1. Sr3YN6 in C2/m: ML-r2SCAN+rVV10 formation energy -0.88 eV per atom
2. Ni₂Y₂Te in P6̄m2, No. 187: ML-r2SCAN+D4 formation energy -0.80 eV per atom
3. IrHgLa₂N₄ in Pnma, No. 62: ML-r2SCAN formation energy -0.60 eV per atom
4. Ga3Sn4Sb3O20 in Cmm2: ML-r2SCAN+rVV10 formation energy -1.89 eV per atom
5. Zn₄Pd₃ in Immm, No. 71: ML-r2SCAN formation energy -0.50 eV per atom
6. C₁₂H₁₀Sb₂O₂ in P2₁, No. 4: ML-r2SCAN+rVV10 formation energy -0.08 eV per atom
7. Cu₂Ni₆Ge in P6̄2m, No. 189: ML-r2SCAN formation energy -0.01 eV per atom
8. MgZnInMn in F4̄3m, No. 216: ML-r2SCAN formation energy -0.03 eV per atom
9. BaSr12 in I4/m: ML-r2SCAN formation energy 0.03 eV per atom
10. Hf3PbO8 in I-42m: ML-r2SCAN formation energy -3.07 eV per atom
11. TcMgBi₂O₆ in C2/c, No. 15: ML-r2SCAN+U formation energy -1.78 eV per atom
12. BiAu₂Sr₂P in P6̄m2, No. 187: ML-r2SCAN formation energy -0.91 eV per atom
13. Sr₁₂Ag₄Ca in Im3̄, No. 204: ML-r2SCAN formation energy -0.09 eV per atom
14. MoTl₆O₁₂ in R3̄, No. 148: ML-r2SCAN formation energy -1.07 eV per atom
15. HfTh₂S₆ in Pmna, No. 53: ML-r2SCAN+D4 formation energy -2.12 eV per atom
16. Fe10B12PdPt in Cmmm: ML-r2SCAN formation energy -0.18 eV per atom